formula, functional, remark, work of separation [J/m²]
Fm-3m Co2FeAl(100) on P3221 SiO2(01-11), ML-r²SCAN+rVV10, this method failed a lab check, 1.96
Fm-3m PbS(111) on Cmcm InPO4(112), ML-r²SCAN+rVV10, this method failed a lab check, 0.51
"ditantalum silicide (112) on top of SrMg2Bi2(0001), lattice match 2", ML-r²SCAN+rVV10, this method failed a lab check, 1.91
Pcca BiGaO3(001) on Fm-3m Rb2O(111), ML-r²SCAN+rVV10, this method failed a lab check, 0.44
niobium diboride (0001) on top of cadmium chloride (0001), ML-r²SCAN+rVV10, this method failed a lab check, 0.93
lanthanum bromide (10-10) on top of strontium hafnate (001), ML-r²SCAN+rVV10, this method failed a lab check, 0.68
"magnesium stannide (110) on top of Li2PdO2(001), lattice match 2", ML-r²SCAN+rVV10, this method failed a lab check, 0.93
LiGa(100) on top of Ta5N6(0001), ML-r²SCAN+rVV10, this method failed a lab check, 2.36